Estimated by a model fitted to DFT

ML-estimated HSE06 gives lutetium at a zirconium site next to substitutional scandium on the zirconium sublattice in monoclinic ZrO2 (remark: shallow levels aren't counted) a transition level below conduction band (0/-2) of 4.08 eV.
ML-predicted HSE06 predicts that the 1NN complex of a single Nb atom replacing Hf with a single P atom replacing Hf in monoclinic HfO2 [P21/c] has a complex binding energy, Nb_Hf(0) + P_Hf(-1) → Nb_Hf–P_Hf(-1) of 0.21 eV.
surrogate HSE06 gives a complex of Hf replacing a Ga atom and O at a N site in hexagonal GaN an energy lowering upon pairing, Hf_Ga(+1) + O_N(+1) → Hf_Ga–O_N(+2) of -0.52 eV.
ML-predicted HSE06 predicts that Sn on B's site next to interstitial H in h-BN [P63/mmc] (remark: shallow levels aren't counted) has a thermodynamic charge transition level (0/-2) from the valence band of 5.19 eV.
surrogate HSE06 predicts that a single Ti atom replacing Ga directly beside the H interstitial in beta-Ga2O3 has a fixed-charge binding energy (q = +1) of 0.02 eV.
estimated HSE06 predicts that a complex of substitutional Nb on the Al sublattice and a Mn atom at an interstitial site in wurtzite AlN [P63mc] (remark: shallow levels aren't counted) has a transition level above valence band (0/-1) of 4.94 eV.
estimated HSE06 gives a Zn atom occupying a Ga site paired with an extra, interstitial Cl atom in zinc-blende GaAs [F-43m] (remark: shallow levels aren't counted) a thermodynamic charge transition level (0/-1) from the valence band of 1.08 eV.
ML-estimated HSE06 predicts that a complex of a Ti_Si substitution and a K_i interstitial in 4H-SiC [P63mc] has an energy released by the reaction Ti_Si(0) + K_i(+1) → Ti_Si–K_i(+1) of 0.39 eV.
estimated HSE06 predicts that Cr at an interstitial site with one Bi atom in place of a host Si atom as its nearest neighbour in diamond cubic Si [Fd-3m] has a binding energy for E_F pinned at the valence band's top of -0.31 eV.
ML-predicted r2SCAN predicts that the +3 state of Ta_int in α-Al2O3 has an activation energy for migration of 3.43 eV.
ML-estimated HSE06 predicts that a F interstitial paired with interstitial O in HfZrO4 [Pc] (an ordered alloy) has a fixed-charge binding energy for F_i(-1) + O_i(0) → F_i–O_i(-1) of 0.42 eV.
ML-predicted HSE06 gives a vacancy of In next to a vacancy of In in bixbyite In2O3 a pair binding energy (v_In(-3) + v_In(0) → v_In–v_In(-3)) of 1.02 eV.